Predictions of a model fitted to DFT

Rb6Ba3Hf16Al10Ga2 [R-3m], (01-12) surface
functional: ML-r2SCAN meta-GGA
surface energy: 0.49 J/m^2

TlCl3 [C2/m], (31-1) surface
functional: ML-r2SCAN+rVV10
surface energy: 0.17 J/m^2

triclinic ordered Cs0.5Li0.5NO3(010) slab [P1]
functional: ML-r2SCAN meta-GGA
surface energy: 0.15 J/m^2

cubic Fe3RhO(111) slab [Pm-3m]
functional: ML-r2SCAN meta-GGA
surface energy: 1.66 J/m^2

tetragonal GaZn9(110) slab [I-4]
functional: ML-r2SCAN meta-GGA
surface energy: 0.75 J/m^2

triclinic Cs2VAgAs12S22(01-1) slab [P-1]
functional: ML-r2SCAN+rVV10
surface energy: 0.23 J/m^2

trigonal FeGa4N5(11-20) slab [P3m1]
functional: ML-r2SCAN meta-GGA
surface energy: 1.92 J/m^2

orthorhombic Y4SiTe3(111) slab [Cmmm]
functional: ML-r2SCAN+rVV10
surface energy: 0.77 J/m^2

hexagonal LaAu2Ga(21-30) slab [P63/mmc]
functional: ML-r2SCAN meta-GGA
surface energy: 0.99 J/m^2

hexagonal SRO(0001) slab [P63/mmc]
functional: ML-r2SCAN meta-GGA
surface energy: 1.35 J/m^2

orthorhombic Ti6Nb5Au(001) slab [Immm]
functional: ML-r2SCAN meta-GGA
surface energy: 2.00 J/m^2

rhombohedral SrZn(SO4)2(0001) slab [R-3]
functional: ML-r2SCAN meta-GGA
surface energy: 0.56 J/m^2